Surrogate-model predictions for possibly hypothetical materials.

ML-r2SCAN run on CdGa2O4 (cadmium gallate) (space group Imma, no. 74) finished: electron polaron mass = 0.25 m_e
ML-r2SCAN+rVV10 and r2SCAN run on BaCa2S3 (space group P-3m1, no. 164) finished: electron polaron mass = 0.6 m_e
ML-r2SCAN run on SrAgScTe3 (space group P2_1/m, no. 11) finished: electron polaron mass = 0.6 m_e
ML-r2SCAN run on B(SeO3)F (space group Cmmm, no. 65) finished: electron polaron mass = 5 m_e
ML-r2SCAN run on ordered Mg0.25Cd0.75Se (space group P-43m, no. 215) finished: electron polaron mass = 0.15 m_e
ML-r2SCAN+rVV10 and r2SCAN run on TlCrSe2 (space group R-3m) finished: electron polaron mass = 0.5 m_e
ML-r2SCAN run on AlGaH2Se4 (space group Pbcn) finished: electron polaron mass = 0.6 m_e
ML-r2SCAN run on BaAl2Ga2O7 (space group P2_1, no. 4) finished: electron polaron mass = 0.7 m_e
ML-r2SCAN run on HgAl2Se4 (space group I-4, no. 82) finished: electron polaron mass = 0.22 m_e
ML-r2SCAN run on AcOBr (actinium oxybromide) (space group R3, no. 146) finished: electron polaron mass = 0.7 m_e
ML-r2SCAN run on Sr2NBr (strontium nitride bromide) (space group C2/m, no. 12) finished: electron polaron mass = 0.7 m_e
ML-r2SCAN run on Ca4BiSbO (space group I4mm) finished: electron polaron mass = 0.29 m_e
ML-r2SCAN+rVV10 and r2SCAN run on AgGaTeS (space group Cc, no. 9) finished: electron polaron mass = 0.12 m_e
ML-r2SCAN+rVV10 and r2SCAN run on NH4CaF3 (space group P2_1/c, no. 14) finished: electron polaron mass = 1.4 m_e
ML-r2SCAN run on Ce3CuSnS7 (space group P63) finished: electron polaron mass = 4 m_e
ML-r2SCAN run on Zn2Ge2AsP3 (space group C2) finished: electron polaron mass = 0.29 m_e